Predictions of a model fitted to DFT (not simulated directly):

[ML-r²SCAN+U] WMnCs₄O₈ in P2₁/m: bulk elastic modulus = 24 GPa